Values estimated by a neural network (not first-principles results)

Ba2Pd6BGe (R-3m) by ML-r2SCAN meta-GGA → interband ε2 at 3 eV 9.2
HfMgZr (P-1) by ML-r2SCAN meta-GGA → interband ε2 at 3 eV 14.8
Ca2MgSn5 (Pbam) by ML-r2SCAN meta-GGA → interband ε2 at 3 eV 7.23
ScZrZn2 (P4/mmm) by ML-r2SCAN meta-GGA → interband ε2 at 3 eV 13.9